# Learned estimates of DFT results for real and hypothetical materials (not calculations)

- (11-24) V3WC4 surface (space group #194): ML-r2SCAN surface formation energy 3.08 J/m2
- amorphous IGTO (Sn:In:Ga = 55:40:5): ML-r2SCAN (remark: a learned potential made the glass) static relative permittivity 15.2
- NbRh/6H-SiC(000-1) Schottky junction: ML-r2SCAN specific interface energy γ_i 0.87 J/m2
- PtSi (space group Pm-3m), Pt and Si on each other's sites, charge: 0: ML-r2SCAN site-exchange energy for two neighboring atoms 0.83 eV
- amorphous SiO2/HfO2 with a mixed-oxide dipole layer (50% Al, 50% Tl): ML-r2SCAN (remark: a learned potential made the glass; this method failed a lab check; the HfO2 is largely crystalline) threshold voltage shift -0.729 V
- amorphous Zn32In23Sn24Ga21 oxide: ML-r2SCAN (remark: a learned potential made the glass) static relative permittivity 14.3
- amorphous Hf-Zr-La-Y-O (cation ratio Hf:Zr:La:Y = 51:21:21:7): ML-r2SCAN (remark: a learned potential made the glass) static relative permittivity 21.5
- Pd18H8B2 (space group #14): ML-r²SCAN+rVV10 enthalpy of formation -0.14 eV atom⁻¹
- NbCoS2O2 (space group #11): ML-r²SCAN+rVV10 shear modulus G 39.4 GPa
- monolayer antimonene on Co(0001): ML-r²SCAN+rVV10 unrelaxed work of separation W_sep 1.45 J/m2
- amorphous Se84W16 oxide: ML-r²SCAN+rVV10 (remark: a learned potential made the glass) mass density 4.62 g/cc
- (010) Sm2FeRh3 surface (space group #12): ML-r2SCAN electron work function 3.48 eV
- TaP(001) [I4_1md] deposited on SrBi2Ta2O9(100) [Cmc2_1]: ML-r²SCAN+rVV10 with HSE06 band edges (remark: this method failed a lab check) electron injection barrier 1.00 eV
- (010) Sm2TiMoC surface (space group #62): ML-r2SCAN electron work function 3.00 eV
- Pb(001)/LaAlO3(10−14) interface: ML-r²SCAN+rVV10 with HSE06 band edges electron injection barrier 1.46 eV
- (110) Zr4V2Ge5 surface (space group #72): ML-r2SCAN ΔE_H* (r2SCAN) -0.92 eV